All results below come from a machine-learned surrogate that estimates what the named method would give; none is a calculation or measurement. Some random noise has been added.

In ML-HSE06, the pair binding energy associated with the nearest-neighbour pair of the C-on-Si substitution and Mo on a host lattice site in silicon (remark: all defects neutral) is 1.2 eV.
This section concerns the 1NN complex of the Se_N substitutional defect with the Li_i defect in BN (F-43m), whose pair binding strength (energy by which the neutral pair lies below its separate neutral constituents) in ML-HSE06 is 0.05 eV.
For the Te_O substitutional defect directly beside an extra Sc atom between lattice sites in Hf0.5Zr0.5O2 in hafnia's polar orthorhombic form, with Hf and Zr in alternate (001) planes, the binding energy (energy released when two neutral defects form a neutral pair) at the ML-HSE06 level of theory is about 0.65 eV.
We report the ML-HSE06 total binding energy (neutral cluster relative to all its separate neutral parts, positive if bound) for the dopant-decorated vacancy PCV in silicon as 2.2 eV.
Note on the Ag(111)/RuO2(101) (rutile structure) junction incorporating a sheet density of 7.2e14 B atoms per cm² (remark: this method has passed no lab check, and failed one on pairs that react): interfacial work of separation with ML-r2SCAN+rVV10 is 1.0 J/m2.
In the ML-r2SCAN description of Hf at an interstitial site at the buried interface of Be-covered SiGe(001) (remark: an idealized interface), the minimum segregation energy (interface minus semiconductor interior, at the most favourable site) is about -2.5 eV.
When a film of Rh(111) on Ga2O3(100) (β-gallia structure) with 1.0e15 O atoms per square centimetre at the interface (remark: not checked against measurements) is treated with ML-r2SCAN, the interfacial work of separation (both surfaces relaxed, impurity retained by the one that binds it more strongly) is 0.03 J/m².
With exchange and correlation described by ML-r2SCAN, the interface segregation energy (lowest-energy interface site minus semiconductor bulk site) for Nb5Si3 (relaxed from COD 1528784) on Ge(111) with a single Co interstitial at the interface (remark: an idealized interface) is -2.67 eV.
Based on ML-r2SCAN, the separation energy per unit area (after relaxation, impurity kept on the side that minimizes the energy) for Al3Sc(111) bonded to TiSi2(111) (C49 structure) with 2.9 O atoms per square nanometre in between (remark: not checked against measurements) is estimated at 1.26 J/m².
Within ML-r2SCAN, the work of separation after relaxation for the Zn(0001)/Ti-ended Ti2AlC(0001) (211 MAX structure) boundary decorated with 0.56 ML of Cl (remark: not checked against measurements) comes to about 0.07 J/m2.
With the ML-r2SCAN functional, the interfacial segregation energy (energy at the preferred interface site, taking the semiconductor interior as zero) for Ga on a host lattice site in the interfacial region of Lu5Si3 (relaxed from COD 7222809)/Ge(001) (remark: an idealized interface) works out to -0.5 eV.
Modelling Sr at a site normally held by Ti and a single B atom replacing Ti on neighbouring sites in rutile TiO2 with ML-HSE06, one finds that the binding energy (separated minus paired, all defects neutral) is 0.09 eV.
The ML-r2SCAN functional places the solute segregation energy (energy with the dopant at its preferred interface site less that with it in the semiconductor) for W at an interstitial site at the interface of Ge(110) with an overlayer of TaSi2 (remark: an idealized interface) at -3.48 eV.
Checked the ML-HSE06 neutral-interstitial binding energy for the Hf interstitial attached to the Be4V complex in germanium and got about 1.3 eV.
The ML-r2SCAN number for the minimum segregation energy (interface minus semiconductor interior, at the most favourable site) of B at a site normally held by Si at the buried interface of ScSi-covered Si(111) (remark: an idealized interface) is -0.8 eV.
For the Rh(001)/HfO2(-111) (baddeleyite structure) interface with H at a dose of 1.4e15 cm^-2 (remark: this method failed a lab check: a work of adhesion's change between two substrates), we find the ML-r2SCAN+rVV10 relaxed work of adhesion to be 0.76 J/m2.
The entry for the nearest-neighbour pair of Mg occupying one Ga site and substitutional Ni on the Ga site in GaAs (F-43m) records the ML-HSE06 defect-pair binding energy (all species neutral, positive for attraction) as about 0.1 eV.
The table lists the ML-HSE06 binding energy for silicon containing a single Al interstitial and one F atom in place of a host Si atom as nearest neighbours (remark: all defects neutral) as about 4.04 eV.
